Values estimated by a neural network

Q: What does ML-DFT-r2SCAN give for a neutral Al vacancy in Hf4AlC2 in Cmcm (Al-rich)?
A: The formation energy is 2.75 eV.

Task: estimate the ML-r2SCAN+rVV10 result for Yb2Te5 in Cmcm.
Answer: G 20.5 GPa

Task: estimate the ML-DFT-r2SCAN result for a pair of S_Hf and Hf_S antisite defects in Hf5S4 in I4/m (charge: 0).
Answer: close anti-site pair energy 4.16 eV

Q: What does ML-HSEsol give for Ag11CuGa12Se12O12 in P1?
A: The predicted energy band gap is 1.08 eV.

Task: estimate the ML-r2SCAN+rVV10 result for a (10-11)-oriented Zn2GaCr3Te8 surface in R-3m.
Answer: surface energy per unit area 0.61 J m⁻²

Task: estimate the ML-DFT-r2SCAN result for the (100) surface of Pd4Co3Ge in I4/mmm.
Answer: WF 4.72 eV

Task: estimate the ML-DFT-r2SCAN result for Nd2O2(O2) in C2/m.
Answer: ε_inf 4.08

Q: What does ML-DFT-HSE06 give for a (010)-oriented Cs2Rb4Y2SnSe10 surface in Cmcm (from the bulk band edges)?
A: The ionization energy is 3.53 eV.

Q: What does ML-DFT-r2SCAN give for a (12-1)-oriented Mg7Zn16GeS24 surface in Pm?
A: The surface energy per unit area is 0.50 J m⁻².

Task: estimate the ML-HSE06 + SOC result for the InP0.9375As0.0625–CdS heterointerface, coherently strained to (001)-oriented InP (remark: this method failed a lab check).
Answer: valence band step from CdS to InAs0.0625P0.9375 0.93 eV

Q: What does ML-DFT-r2SCAN give for lanthanum in silver at 700 K?
A: The GB segregation free energy is -0.91 eV.

Task: estimate the ML-DFT-r2SCAN result for Sc2CoGe6 in Fm-3m.
Answer: E_f -0.29 eV atom⁻¹

Task: estimate the ML-DFT-r2SCAN result for amorphous Si92Sc8 oxynitride with 20% N (remark: a learned potential made the glass).
Answer: energy of formation (E_form) -2.52 eV atom⁻¹

Task: estimate the ML-DD-r2SCANH with spin-orbit coupling result for K2SeO4 in Fddd.
Answer: predicted energy band gap 8.79 eV

Task: estimate the ML-r2SCAN+rVV10 result for the defect chalcopyrite ZnIn2Se4(100)/hexagonal Sm(0001) interface (remark: this method failed a lab check).
Answer: work of interfacial separation 2.52 J m⁻²

Q: What does ML-DFT-r2SCAN give for Ba3Nb2N5F2 in P63/mmc?
A: The free-carrier plasma frequency is 1.81 eV.

Task: estimate the ML-r2SCAN on a learned potential's paths result for Pd migration by the interstitial mechanism in Pd6PtAg2 in C2/m (path: the easiest).
Answer: migration energy ΔEm 0.45 eV

Q: What does ML-DFT-HSE06 give for a (101)-oriented CdSbS2Br surface in C2/m (from the bulk band edges)?
A: The ionization energy is 6.41 eV.

Task: estimate the ML-DFT-r2SCAN result for LaWB4 in Pbam.
Answer: E_f -0.48 eV atom⁻¹

Q: What does ML-RPBE give for a (201)-oriented Ba5Sc5Ni3Pd2 surface in P21/m?
A: The adsorption energy of atomic hydrogen at the GGA-RPBE level is -0.65 eV.

Q: What does ML-r2SCAN+rVV10 give for Se89Zr11 glass (remark: a learned potential made the glass)?
A: The Young's modulus E is 15.2 GPa.

Task: estimate the ML model of the study of a defect (r2SCAN, against HSE06's band edges) result for the Cu interstitial in LuTaO4 in P2/c (remark: further charges may be stable).
Answer: defect formation energy at mid-gap under the most favorable growth conditions 2.53 eV

Q: What does an ML model of the study of adsorption in HSE06 (starting from r2SCAN's structures) give for a (0001)-oriented CdScNpO6 surface in P-31c?
A: The DFT-HSE06 adsorption energy of atomic hydrogen is -1.35 eV.

Q: What does ML-r2SCAN+rVV10 with HSE06 band edges give for a hexagonal YCuO2(11-20)/cubic GeTe(111) stack?
A: The valence band step from GeTe to YCuO2 is -1.97 eV.

Task: estimate the ML-DFT-r2SCAN result for BaCaSi4 in C2221.
Answer: G 37.6 GPa

Q: What does ML-r2SCAN+rVV10 give for Mo(110)/N-terminated ε-TaN-type TaN(11−21) (remark: this method failed a lab check)?
A: The work of separation (WoS) is 3.92 J m⁻².

Q: What does ML-DFT-r2SCAN give for Cr3Si on an AlAs(110) substrate?
A: The energy per unit interface area is 2.23 J m⁻².

Q: What does ML-DFT-r2SCAN give for AcOI in P4/nmm?
A: The effective mass of holes is 1.32 mₑ.

Q: What does ML-DFT-r2SCAN give for a pair of Co_Ni and Ni_Co antisite defects in CoNi7Ge8 in P-1 (charge: 0)?
A: The close anti-site pair energy is 0.06 eV.

Task: estimate the ML-DFT-r2SCAN result for Ti2Re3Al in P63/mmc.
Answer: G 87 GPa

Q: What does ML-DFT-r2SCAN give for Ca2Ra3(VO4)3Cl in P63/m?
A: The effective mass of holes is 8.4 mₑ.

Task: estimate the ML-DFT-r2SCAN result for IrRh on amorphous ZrO2 (remark: a learned potential made the glass; this method failed a lab check).
Answer: WF_eff 4.81 eV